Machine-learning estimates, not calculations

formula  theory  remark  work of separation W_sep [J/m2]
F4̄3m gallium arsenide (100)/R3̄m copper aluminum oxide (011̄2)  ML-r2SCAN+rVV10  -  0.79
Fm3̄m yttrium antimonide (100)/I4/mcm Ta₂Ni (211)  ML-r2SCAN+rVV10  -  2.55
P2₁/m Ir₄Si₅ (101̄)/P6₃/mmc carbon (0001)  ML-r2SCAN+rVV10  -  0.39
P4/mmm MnGa (001)/P6₃/mmc Al₅C₃N (0001)  ML-r2SCAN+rVV10  this method failed a lab check: work of separation  2.05
Cmcm FeAl₆ (111)/P4/mbm Hf₃Ge₂ (110)  ML-r2SCAN+rVV10  -  3.1
P6₃/mmc tantalum disulfide (0001)/I4̄2d CuBS₂ (101)  ML-r2SCAN+rVV10  this method failed a lab check: work of separation  0.7
P6₃/mmc titanium silicon carbide (0001)/R3̄m RbLuS₂ (0001)  ML-r2SCAN+rVV10  this method failed a lab check: work of separation  0.56
Ibam Ti6Ge5(010) on P63/mmc Mg(10-10)  ML-r2SCAN+rVV10  -  1.72
Cmcm scandium monosilicide (111)/P4₂/mnm iridium oxide (110)  ML-r2SCAN+rVV10  -  3.82
P4̄3m copper tantalum sulfide (110)/P4̄m2 AlInP₂ (001) [zincblende (100)]  ML-r2SCAN+rVV10  -  0.85
Pnma nickel germanide (001)/P4₂/mbc selenium dioxide (100)  ML-r2SCAN+rVV10  this method failed a lab check: work of separation  0.64
Ibam Ti₆Ge₅ (010)/Fm3̄m cesium tellurium bromide (100)  ML-r2SCAN+rVV10  this method failed a lab check: work of separation  0.43
P63/mmc Mo2GaC(0001) on Fd-3m LuRh2(110)  ML-r2SCAN+rVV10  -  4.75
Pnma Pd₃B (001)/Fd3̄m YRh₂ (110)  ML-r2SCAN+rVV10  -  3.68
Fm3̄m thorium (111)/P6₃/mmc nickel antimonide (101̄0)  ML-r2SCAN+rVV10  -  2.51
P6/mmm SrPd5(10-10) on Pmmn Ag3Sn(100)  ML-r2SCAN+rVV10  -  2.82
Cmcm BaPdS2(110) on R-3 MgPSe3(0001)  ML-r2SCAN+rVV10  -  0.34
film of cobalt aluminide (110) on nickel monosilicide (210)  ML-r2SCAN+rVV10  this method has passed no lab check, and failed one on pairs that react  3.51
P4/mmm MnAl(001) on R32 Ni3Se2(10-11)  ML-r2SCAN+rVV10  -  2.38
P63/mmc Pt2Si3(0001) on Pnma BaI2(101)  ML-r2SCAN+rVV10  this method failed a lab check: work of separation  0.51
Pm-3m ScPt3(111) on Pmmn RuB2(001)  ML-r2SCAN+rVV10  -  3.69
P4/nmm zirconium silicon selenide (001)/P4₁32 Nb₃Al₂C (100)  ML-r2SCAN+rVV10  -  1.56
Sc(0001) on Al-ended V2AlC(0001) (211 MAX structure)  ML-r2SCAN+rVV10  this method has passed no lab check, and failed one on pairs that react  3.2
I4/mmm TiAl3(101) on Im-3m Cr(110)  ML-r2SCAN+rVV10  -  3.41
Fd3̄m SrPd₂ (111)/R3̄m Ba₃P₂O₈ (0001)  ML-r2SCAN+rVV10  this method failed a lab check: work of separation  1.25
R3̄m PtCoO₂ (0001)/Pnma yttrium orthoaluminate (100)  ML-r2SCAN+rVV10  this method failed a lab check: work of separation  2.7
Im3̄m molybdenum (100)/P4₂/n Nb₃Si (100)  ML-r2SCAN+rVV10  -  4.73
film of zirconium (0001) on lanthanum oxyorthosilicate (100)  ML-r2SCAN+rVV10  this method failed a lab check: a work of adhesion's change between two substrates  1.61
Pm3̄n V₃Sb (110)/P3̄1m lithium hexafluorozirconate (101̄0)  ML-r2SCAN+rVV10  this method failed a lab check: work of separation  0.86
Fm3̄m sodium hydride (100)/Pa3̄ ruthenium ditelluride (100)  ML-r2SCAN+rVV10  -  0.35
P4/nmm PaAs₂ (001)/Im3̄m tungsten (111)  ML-r2SCAN+rVV10  -  2.79
Fm3̄m protactinium nitride (100)/P4/mmm FeNi (001)  ML-r2SCAN+rVV10  -  4.05